Machine-learning estimates, not calculations

Crystal; System; Functional; Remark; -1/-2 ionization level above the VBM [eV]
silicon; Au on Si's site next to Au on Si's site; surrogate HSE06; shallow levels aren't counted; 0.98